Estimated by a model fitted to DFT

compound  functional  interface separation energy [J/m^2]
tetragonal TiAl(001) grown on B₂₇-TiB(001)  estimated r2SCAN+rVV10  4.69